Estimates, from a fitted model

# ML-estimated lattice constant c [nm]; ML-estimated thermal conductivity [W/(m K)]; ML-estimated shear modulus [GPa]; ML-estimated enthalpy of formation [eV/atom]
SmHfAs2 (P4/nmm) 1.32 9.2 57 -1.40
Mo0.948Al0.954Si0.348In0.75 (P6222) 0.83 6.1 80 -0.23
Bi2CdEu (I4/mmm) 1.20 11.7 17.7 -0.59
In2Ru0.68Cd0.32 (I4/mcm) 0.77 12.1 46.7 -0.16
TiCa2O3F2 (P4/nmm) 1.40 3.04 42.4 -3.65
HScMo3O8 (P3m1) 0.82 4.71 68 -2.30
MgK4C6N6O6 (P-31c) 1.53 1.64 13.2 -1.10
Cr2As0.95P0.05 (I41/amd) 0.70 6.2 57 -0.22
CrHo4Sb2 (I4/mcm) 0.71 1.31 35.9 -0.79
Rb2.92Cs0.08SiF7 (P4/mbm) 0.62 0.85 13.9 -3.31
Mn4Sc8Ba5O21 (I4/m) 0.61 2.49 67 -3.31
FeBiSe4 (I41/amd) 0.80 1.47 17.6 -0.32
SnZnSc (P63/mmc) 0.74 13.6 47.2 -0.57
ZnPrSi3 (I4mm) 1.10 20.3 48.7 -0.46
RbCoGe3 (I4mm) 1.11 13.5 29.5 -0.16
MgZn2As2 (P-3m1) 0.66 2.40 31.6 -0.47